Rough figures, taken from calculations and perturbed at random

compound & symmetry & system & theory & remark & result \\
\hline
monoclinic zirconia & - & complex formed by an interstitial hydrogen atom and zirconium-site lanthanum & approximate HSE06 hybrid DFT & - & transition level above valence band (0/-2) 3.99 eV \\
monoclinic hafnium oxide & - & complex formed by an interstitial lithium atom and hafnium-site barium & approximate HSE06 hybrid DFT & the host may rearrange around Ba_Hf–Li_i(+1) & transition level above valence band (+1/-1) 1.44 eV \\
alpha-alumina & - & complex formed by aluminum-site yttrium and aluminum-site silicon & approximate HSE06 hybrid DFT & Si_Al–Y_Al(-3) may not be converged; some electrons of Si_Al–Y_Al(-3) may be the host's own & transition level above valence band (-1/-3) 8.15 eV \\
wurtzite gallium nitride & #186 & complex formed by gallium-site silicon and gallium-site lithium & approximate HSE06 hybrid DFT & - & transition level above valence band (+1/0) 0.01 eV \\